Estimated by a model fitted to DFT

InGaZnO4 (P2/m), silver at the indium position adjacent to arsenic at the indium position, alloy with ordered site occupancy | ML-estimated HSE06 (remark: shallow levels aren't counted) | (+1/0) defect level above the top of the valence band 0.85 eV
theta-Al2O3 (C2/m), hafnium at the aluminum position adjacent to a nickel interstitial | ML-HSE06 (remark: shallow levels aren't counted) | (+2/+1) defect level above the top of the valence band 2.86 eV